Neural-network predictions for real and hypothetical materials (not first-principles results)

| Formula | Functional | Density [g/cm³] |
|---|---|---|
| SiO2–Y2O3–Al2O3–Ta2O5 glass (47.3 mol% SiO2, 19.8 mol% Y2O3, 19.8 mol% Al2O3, 13 mol% Ta2O5) | an ML model of a learned potential | 4.31 |
| SiO2–SrO–Sc2O3 glass (50 mol% SiO2, 33.7 mol% SrO, 16.3 mol% Sc2O3) | an ML model of a learned potential | 3.44 |